Task: estimate the ML-r2SCAN+rVV10 with HSE06 band edges result for the cubic AuZn(110)/orthorhombic CaSO4(100) interface (remark: this method failed a lab check).
Answer: electron barrier height 3.74 eV

Q: What does ML-r2SCAN+rVV10 with HSE06 band edges give for the tetragonal CuAu(101)/cubic BeS(110) interface, fit 3 (remark: this method failed a lab check)?
A: The electron barrier height is 1.72 eV.

Task: estimate the ML-r2SCAN+rVV10 with HSE06 band edges result for Pnma NiSi(001) on R-3m B(01-12), fit 2 (remark: this method failed a lab check).
Answer: electron barrier height 1.45 eV

Q: What does ML-r2SCAN+rVV10 with HSE06 band edges give for the L12 NbIr3(100)/tetragonal AlGaAs2(112) [zincblende (110)] interface (remark: this method failed a lab check)?
A: The electron barrier height is 0.80 eV.